Surrogate-model predictions

ML-predicted r2SCAN+rVV10 run on film of ZrRu(100) [Pm-3m] on InGaSb2(001) [P-4m2] [zincblende (100)] (remark: this method failed a lab check: work of separation) finished: work of separation = 3.85 J/m²
ML-predicted r2SCAN+rVV10 run on film of HfO2(001) [P4_2/nmc] on CsAu(110) [Pm-3m] finished: work of separation = 0.59 J/m²
ML-predicted r2SCAN+rVV10 run on Fd-3m Ge(100) on Fm-3m RbBr(110) finished: work of separation = 0.41 J/m²
ML-predicted r2SCAN+rVV10 run on film of CdO(100) [Fm-3m] on GeS(001) [Pnma] finished: work of separation = 0.76 J/m²
ML-predicted r2SCAN+rVV10 run on I4/mmm ZrH2(101) on P63/mmc Hf(0001) finished: work of separation = 2.88 J/m²
ML-predicted r2SCAN+rVV10 run on film of Sr2Si(001) [Pnma] on GaN(10-10) [P6_3mc] finished: work of separation = 1.51 J/m²
ML-predicted r2SCAN+rVV10 run on film of Pt5Se4(001) [P2_1/c] on Ge(110) [Fd-3m] (remark: this method failed a lab check: work of separation) finished: work of separation = 1.23 J/m²
ML-predicted r2SCAN+rVV10 run on film of Ca(110) [Fm-3m] on Na2HgO2(110) [I4/mmm] (remark: this method failed a lab check: work of separation) finished: work of separation = 1.94 J/m²
ML-predicted r2SCAN+rVV10 run on Ni(111)/ZrO2(110) (polar orthorhombic hafnia structure) stack (remark: this method failed a lab check: a work of adhesion's change between two substrates) finished: work of separation = 1.78 J/m²
ML-predicted r2SCAN+rVV10 run on film of CaS(100) [Fm-3m] on CsF(100) [Fm-3m] finished: work of separation = 0.68 J/m²
ML-predicted r2SCAN+rVV10 run on Ga(010)/MoN(10−11) (δ-MoN type) stack (remark: this method has passed no lab check, and failed one on pairs that react) finished: work of separation = 2.47 J/m²
ML-predicted r2SCAN+rVV10 run on film of HoTl(110) [Pm-3m] on Cu3VS4(100) [P-43m] (remark: this method failed a lab check: work of separation) finished: work of separation = 1.78 J/m²
ML-predicted r2SCAN+rVV10 run on Fm-3m Cu(111) on Cmce Ga(100) finished: work of separation = 2.58 J/m²
ML-predicted r2SCAN+rVV10 run on film of KYS2(0001) [R-3m] on La2O2S(0001) [P-3m1] finished: work of separation = 0.33 J/m²
ML-predicted r2SCAN+rVV10 run on I4/mcm Hf2Si(101) on I4/mmm Sm2O2Te(101) (remark: this method failed a lab check: work of separation) finished: work of separation = 1.75 J/m²
ML-predicted r2SCAN+rVV10 run on film of TiGa3(001) [I4/mmm] on Mg4Nb2O9(0001) [P-3c1] (remark: this method failed a lab check: work of separation) finished: work of separation = 0.84 J/m²
ML-predicted r2SCAN+rVV10 run on R-3m RbHoO2(0001) on Cmcm KCuO2(110) finished: work of separation = 0.64 J/m²
ML-predicted r2SCAN+rVV10 run on I4/m Zr5Te4(100) on Pnma Ni3B(011) finished: work of separation = 2.45 J/m²
ML-predicted r2SCAN+rVV10 run on film of Nb3B4(001) [Immm] on PtSb(10-10) [P6_3/mmc] finished: work of separation = 3.02 J/m²
ML-predicted r2SCAN+rVV10 run on film of LiB3O5(100) [Pna2_1] on ScAlO3(001) [Pnma] finished: work of separation = 2.22 J/m²
ML-predicted r2SCAN+rVV10 run on film of Cu6Sn5(100) [C2/c] on PdGa(100) [P2_13] finished: work of separation = 1.91 J/m²
ML-predicted r2SCAN+rVV10 run on film of TiSi(001) [Pnma] on PbTe(110) [Fm-3m] (remark: this method failed a lab check: work of separation) finished: work of separation = 1.21 J/m²
ML-predicted r2SCAN+rVV10 run on P-3m1 TiTe2(0001) on Pnma YF3(101) (remark: this method failed a lab check: work of separation) finished: work of separation = 0.23 J/m²
ML-predicted r2SCAN+rVV10 run on film of Sn(100) [I4_1/amd] on Li2AgSb(110) [F-43m] (remark: this method failed a lab check: work of separation) finished: work of separation = 0.82 J/m²
ML-predicted r2SCAN+rVV10 run on film of NbGe2(0001) [P6_222] on Cu3Al(001) [Pmmn] finished: work of separation = 3.19 J/m²
ML-predicted r2SCAN+rVV10 run on film of HfSiS(001) [P4/nmm] on W(100) [Im-3m] finished: work of separation = 2.53 J/m²
ML-predicted r2SCAN+rVV10 run on P42/mnm TaO2(100) on R-3c CaCO3(10-11) (remark: this method failed a lab check: work of separation) finished: work of separation = 0.87 J/m²
ML-predicted r2SCAN+rVV10 run on Pnma SrRuO3(010) on P63/mmc Be(0001) finished: work of separation = 3.32 J/m²
ML-predicted r2SCAN+rVV10 run on Cmcm Gd3NbO7(100) on Fm-3m BaF2(110) finished: work of separation = 1.49 J/m²
ML-predicted r2SCAN+rVV10 run on Fm-3m Cu(110) on P63/mmc GaSe(0001) (remark: this method failed a lab check: work of separation) finished: work of separation = 0.73 J/m²
ML-predicted r2SCAN+rVV10 run on film of W(110) [Im-3m] on PdGa(100) [P2_13] finished: work of separation = 3.53 J/m²
ML-predicted r2SCAN+rVV10 run on film of ScAl3N4(010) [Cm] [wurtzite (11-20)] on Sr3V2O8(0001) [R-3m] finished: work of separation = 1.22 J/m²